## Be1 Ni2 Sr1 (Pmmn)
ML-r²SCAN results
bare plasma frequency ω_pl: 3.85 eV

## Pd5 W3 (Amm2)
ML-r²SCAN results
bare plasma frequency ω_pl: 4.04 eV

## Ca3Ag2In7 (R-3m)
ML-r²SCAN results
bare plasma frequency ω_pl: 5.09 eV

## Pt5 V1 (P-4m2)
ML-r²SCAN, from the Fermi surface results
⟨ħω_p⟩: 4.27 eV